Rough figures, taken from calculations and perturbed at random.

At the approximate DFT (r2SCAN) level, the (0/-1) level relative to the valence band maximum for the H_i–Hf_Y complex in cubic yttrium sesquioxide is 4.32 eV.
This section concerns the O_N–C_B complex in h-boron nitride, whose (-1/-2) level relative to the valence band maximum in approximate PBE0 is 5.8 eV.
What does approximate hybrid DFT (HSE06) give for the (+2/+1) level relative to the valence band maximum of the Sn_Ga–N_O complex in β-gallium sesquioxide? about 1.3 eV.
Approximate hybrid DFT (HSE06) (0/-1) level relative to the valence band maximum for the N_i–Y_Al complex in w-aluminium nitride: about 2.4 eV.
The short answer is that the approximate DFT (r2SCAN) (0/-1) level relative to the valence band maximum for the point defect V_Si in zircon (ZrSiO4) (remark: v_Si(0) can rearrange into a lower defect; the host may rearrange around v_Si(0); the host may rearrange around v_Si(-1); v_Si can rearrange into a lower defect) is 1.27 eV.
